Estimated by a model fitted to DFT

Q: What does ML-predicted r²SCAN+rVV10 give for tetragonal TaO$_2$ (100) on a tetragonal LaOF (001) substrate (remark: this method failed a lab check: work of separation)?
A: The work of separation per unit area is 1.86 J/m^2.

Q: What does ML-predicted r²SCAN+rVV10 give for cubic NdCd (100) on a cubic Pd (100) substrate?
A: The work of separation per unit area is 4.62 J/m^2.

Task: estimate the ML-predicted r²SCAN+rVV10 result for W (100) [Pm$\bar{3}$n] on a cubic Au (100) substrate.
Answer: work of separation per unit area 4 J/m^2

Q: What does ML-predicted r²SCAN+rVV10 give for cubic SrS (100) on a cubic K$_2$Te (111) substrate?
A: The work of separation per unit area is 0.24 J/m^2.